Formula	Symmetry	System	Method	Remark	Result
(112)-oriented K6AlO3 surface	C2/m	-	ML-r2SCAN	-	work function 2.3 eV
AlTa3N6	P6322	-	ML-r2SCAN	-	estimated energy band gap 1.3 eV
amorphous 82SnO2·18PbO	-	-	ML-r2SCAN	a learned potential made the glass	zero-frequency dielectric constant 16
Nb4CuC3	P63/mmc	-	ML-r2SCAN	-	ΔHf -0.5 eV/atom
(30-1)-oriented Ge2PO2(SeO3)2Br surface	P21	from the bulk band edges	ML-r2SCAN	-	VBM depth below vacuum 8.0 eV
monolayer WSSe (Se side down) on Ag(100)	-	-	ML-r²SCAN+rVV10 with HSE06 band edges	this method failed a lab check	Schottky barrier height for electrons 0.8 eV
CuAl(11-2) [C2/m]/AlP(110) [F-43m] stack	-	-	ML-r²SCAN+rVV10 with HSE06 band edges	this method failed a lab check	Schottky barrier height for electrons 0.7 eV
Sc6Al2CN	Fm-3m	-	ML-HSE06	-	estimated energy band gap 0.0 eV
junction between LaInO3 and BiInO3 on a (001) BaZr0.75Sn0.25O3 substrate	-	-	an ML model of a dielectric-dependent hybrid + spin-orbit coupling	this method failed a lab check	ΔEc (BiInO3 relative to LaInO3) -0.6 eV
MnIr(110) [P4/mmm] deposited on SnSiS(001) [P4/nmm]	-	-	ML-r²SCAN+rVV10	this method failed a lab check	interfacial work of separation 2.2 J/m2
Ni(111)–orthorhombic perovskite-type CaTiO3(100) interface	-	-	ML-r²SCAN+rVV10 with HSE06 band edges	-	Schottky barrier height for electrons 0.2 eV
C7H8O2S	P21/c	(110) surface, from the bulk band edges	ML-HSE06	-	VBM depth below vacuum 6.2 eV